Estimates, from a fitted model

For each compound: ML-estimated formation enthalpy [eV/atom]; ML-estimated melting temperature [kelvin]; ML-estimated Vickers hardness [GPa]
Rh₀.₀₃Bi₀.₉₇Sb₀.₁₅ = -0.01, 574, 0.36
sodium hexasulfide = -0.56, 513, 0.8
Eu₂H₁₆Se₃O₂₀ = -1.34, 642, 2.2
Sr3As2 = -1.24, 1797, 2.0
Si3Rh = -0.15, 1209, 9
C2/m Cs2SiTe3 = -0.85, 887, 1.0
KAlH₂CO₅ = -2.06, 896, 3.0
Cl5O2SbSe = -0.81, 403, 1.1
PrH3 = -0.60, 1357, 5.6
Cs₂LiGdCl₆ = -2.48, 986, 0.9
ZnSc₂O₄ = -3.33, 2346, 10
Nd₂Zn₃Sb₄ = -0.67, 1247, 2.8
Cd₀.₃₁Pt₀.₆₉ = -0.27, 1541, 3.2
LiClF₄ = -1.50, 311, 0.76
Ti23C6 = -0.46, 1998, 6.9
LiYTiF8 = -3.76, 878, 2.9
RbIN₂F₂ = -1.07, 445, 0.57
CeIn = -0.58, 1500, 1.4
CrMn₃TeO₉ = -1.87, 1548, 11
CsBI4 = -0.73, 559, 0.68
TlGaF₄ = -2.57, 843, 1.9
K₂Se₂O₇ = -1.27, 661, 1.1
K₃TmP₂O₈ = -2.94, 1599, 3.3
Cs₄CdCl₆ = -2.08, 872, 0.54